Throughout this document, values are a machine-learned model's estimates of what the named functional would produce, not calculations or measurements. Some random noise has been added.

As for As substituting for O neighboring the Cl interstitial in hexagonal La2O3 (P-3m1), the complex binding energy for neutral pair from neutral constituents (> 0 is attractive) with ML-estimated DFT-HSE06 comes out at about 0.3 eV.
With ML-estimated DFT-r2SCAN, the interfacial segregation energy for a single O interstitial at an interface site in the Zr<sub>2</sub>Rh/germanium(111) stack (remark: an idealized interface) is -2.6 eV.
For reference, the ML-estimated DFT-HSE06 Eb (positive means attraction) for neutral defects for Ag at an interstitial site adjacent to a vacant O site (Agᵢ–Vac_O) in alpha-aluminium oxide (R3̄c) is 4.78 eV.
Property: interfacial dopant segregation energy; system: a single Na interstitial at an interface site in the TiNi<sub>2</sub>Ga (relaxed from COD 1522461)/silicon(111) stack (remark: an idealized interface); ML-estimated DFT-r2SCAN value: -0.6 eV.
The value we adopt for the ML-estimated DFT-r2SCAN energy of segregation (dopant at the optimal interface site minus dopant in the semiconductor) of the Zn_i defect placed at the lanthanum-on-silicon(110) interface (remark: an idealized interface) is -1.62 eV.
We report the ML-estimated r2SCAN+rVV10 film-substrate work of separation (including relaxation, with the impurity remaining on the surface where it is more stable) for tungsten(110) bonded to Al<sub>2</sub>SiO<sub>5</sub>(001) with Si impurities at 8.2e14 cm⁻² in between (remark: this method failed a lab check: a work of adhesion's change between two substrates) as 1.5 J/m^2.
With ML-estimated DFT-r2SCAN, the dopant segregation energy (best interface site relative to the semiconductor interior, negative if the interface is preferred) for one Au atom in an interstitial position at the interface that silicon(111) forms with YGe (remark: an idealized interface) is -3.69 eV.
ML-estimated DFT-HSE06 binding energy (positive if they attract) (between neutral defects) for Li incorporated on the Cu sublattice next to a native O interstitial in cuprite Cu2O: 0.92 eV.
If you need the E_bind (neutral defects, positive if bound) for a nearest-neighbor C_O–Coᵢ pair in cubic yttrium sesquioxide (Ia-3, No. 206), ML-estimated DFT-HSE06 gives about 5.59 eV.
For a system consisting of a defect pair of O-site Te and Zn-site Cd in wurtzite ZnO, the ML-estimated DFT-HSE06 binding energy (positive if they attract) (between neutral defects) is about 0.38 eV.
Checked the ML-estimated DFT-HSE06 interstitial trapping energy for an interstitial Ag atom trapped by a single SiV defect in α-Ge (remark: all defects neutral) and got 3.9 eV.
Method: ML-estimated DFT-HSE06; property: binding energy (positive if they attract) (between neutral defects); structure: Y on Ge's site next to interstitial Fe in diamond-cubic Ge (Fd-3m); value: 2.0 eV.
According to ML-estimated DFT-HSE06, the binding energy (positive if they attract) (between neutral defects) for the N_i–Si_O pair in hexagonal La2O3 (P-3m1) equals 4.3 eV.
Turning to a Ba-on-Ga substitution complexed with a Sb-on-N substitution in wurtzite gallium nitride, the ML-estimated DFT-HSE06 binding energy E$_{b}$ (neutral defects, energy released on pairing) amounts to about 0.3 eV.
ML-estimated DFT-HSE06 puts the binding energy for neutral pair from neutral constituents (positive if bound) for the V<sub>C</sub>–Bi<sub>Si</sub> pair in 4H-carborundum (#186) at 3.3 eV.
Method: ML-estimated DFT-HSE06; property: overall binding energy; structure: a vacant site bordered by two Ga and one In in substitutional positions in α-Ge (remark: all defects neutral); value: 2.25 eV.
Note on an interface between a-Al<sub>0.6</sub>Hf<sub>0.4</sub>O<sub>1.7</sub> and SiGe(100) containing the Pd_i defect (remark: an idealized interface; a learned potential made the glass): dopant segregation energy (positive if the dopant prefers the semiconductor interior to every interface site) with ML-estimated DFT-r2SCAN is -0.3 eV.
